crystal & symmetry & system & theory & remark & result \\
\hline
orthorhombic S$_2$TaTl$_2$ & Pnma, orthorhombic & - & ML-r2SCAN+rVV10 & - & estimated band gap 0.00 eV \\
omega-Ti & - & dilute Mg solute & ML-DFT-r2SCAN & - & heat of solution from its element 0.72 eV \\
AuIn$_2$/AlAs(001) & - & - & ML-DFT-r2SCAN & - & interface energy 0.84 J/m² \\
monoclinic S$_7$Sc$_2$SeTa$_2$ & C2/c, monoclinic & - & ML-DFT-r2SCAN & - & electronic permittivity by r2SCAN 8.5 \\
tetragonal AlGaGe$_4$Pd$_{16}$ & P4/mmm, tetragonal & - & ML-r2SCAN, quasi-harmonic to first order & - & mean linear thermal expansion at 300 K by r2SCAN 13.4 10⁻⁶/K \\
a-(HfO$_2$)$_{0.701}$(Lu$_2$O$_3$)$_{0.149}$(SiO$_2$)$_{0.149}$ & - & - & ML-r2SCAN with HSE06's shift & a learned potential made the glass; this method failed a lab check & estimated Tauc gap 5.61 eV \\
hexagonal Hf & P6$_3$/mmc, hexagonal & dilute Al solute & ML-DFT-r2SCAN & - & heat of solution from its element -0.63 eV \\
tetragonal Ca$_3$CoO$_{12}$S$_4$ & I4$_1$/a, tetragonal & - & ML-r2SCAN+U and HSE06 & - & electronic permittivity 2.76 \\
Mn in Al at 550 K & - & - & ML-DFT-r2SCAN & - & free energy of segregation to grain boundaries -0.10 eV \\
alpha-W & - & dilute Se solute & ML-DFT-r2SCAN & - & heat of solution from its element 3.00 eV \\
CuAl(001) (C2/m)/CaNb$_2$O$_6$(100) (Pbcn) stack & - & - & ML-r2SCAN+rVV10 with HSE06 band edges & this method failed a lab check & electron barrier 1.02 eV \\
TiIr/AlGaSb$_2$(001) & - & - & ML-r2SCAN with HSE06 band edges & this method failed a lab check & electron barrier 0.43 eV \\
MgHfGa2 & P4/mmm & (311) surface & ML-DFT-PBEsol & - & work function 3.94 eV \\
monoclinic MoO$_{12}$Sb$_4$W & P2$_1$, monoclinic & (001) slab, from the bulk band edges & ML-DFT-r2SCAN & - & ionization energy 7.23 eV \\
SrHfO$_3$/Ba$_{0.5}$Sr$_{0.5}$HfO$_3$ heterojunction (substrate: BiInO$_3$(001)) & - & - & an ML model of a dielectric-dependent hybrid+SOC & this method failed a lab check & electron barrier from the first layer into the second -0.40 eV \\
rhombohedral Be$_5$PoSe$_4$ & R3m, rhombohedral & - & ML-r2SCAN+rVV10 & - & bulk modulus 73 GPa \\
rhombohedral O$_3$SnZr & R3m, rhombohedral & O and Zr on each other's sites, charge: 0 & ML-DFT-r2SCAN & - & energy to exchange two nearby atoms 10.03 eV \\
Sc6Al2In11N19 & P3 & - & ML-DFT-r2SCAN & - & bulk modulus 147 GPa \\
orthorhombic CoRbS$_3$Sc & Cmcm, orthorhombic & - & ML-r2SCAN+rVV10 & without LO-TO splitting & highest zone-center phonon frequency 359 cm-1 \\
ZrH on Ge(001) & - & - & ML-r2SCAN with HSE06 band edges & this method failed a lab check & electron barrier 0.47 eV \\
orthorhombic Mg$_2$N$_3$V & Cmc2$_1$, orthorhombic & Mo substituting for vanadium, at the allowed chemical potentials that minimize its formation energy & ML-r2SCAN with HSE06 band edges & further charges may be stable & formation energy with Fermi level in mid gap -0.02 eV \\
Fe2ReSbP & Pnma & - & ML-DFT-r2SCAN & - & formation energy -0.02 eV/atom \\
In$_{0.8125}$Al$_{0.1875}$P/Al$_{0.875}$Ga$_{0.125}$As$_{0.8125}$P$_{0.1875}$ heterojunction (substrate: GaAs(110)) & - & - & ML-HSE06+SOC & this method failed a lab check & electron barrier from the first layer into the second 0.05 eV \\
triclinic CaO$_7$S$_2$ & P-1, triclinic & - & ML-DFT-r2SCAN & - & formation energy -1.93 eV/atom \\